Estimates from a network trained on simulations for materials that may not exist (not calculations).

AuTl₂Na₂Cl₇ (Cm, No. 8) by ML-PBEsol+U → total (electronic + ionic) dielectric constant 11.1
In₄AuSr₅ (P4/mmm, No. 123), V_{Au}⁰ center, gold-rich environment by ML-r2SCAN → defect formation energy 1.23 eV
3C-metallic silver, Co at infinite dilution by ML-r2SCAN → solution enthalpy referenced to the pure solute element 1.19 eV
81WO₃-11GeO₂-8SiO₂ glass (mol%) by ML-r2SCAN+rVV10 (remark: a learned potential made the glass) → ΔE_form -2.21 eV per atom
Mg₂Au/GaN(0001̄) metal-semiconductor junction by ML-r2SCAN with HSE06 band edges (remark: this method failed a lab check) → φBn 0.84 eV
Fe₅Cr₆Y₂Si₆(0001) slab (R3m, No. 160) by ML-r2SCAN → electron work function 3.06 eV
HgTlAsS₃ (P6/mmm, No. 191) by ML-HSE06 → estimated bandgap 1.89 eV
Al₃As₇Pb₂O₂₁ (R3̄, No. 148) by ML-HSE06 → ion-clamped dielectric constant 3.37